Estimates for ideal, clean interfaces

When Cmcm ZrSi2(001) on Pnma PtGe(011) is calculated with surrogate r²SCAN+rVV10, the work of separation W_sep is 1.96 J/m2.

When the P-3m1 Ti2O(10-10)/P63/mmc WSe2(0001) interface is calculated with surrogate r²SCAN+rVV10 (remark: this method failed a lab check: work of separation), the work of separation W_sep is 1.68 J/m2.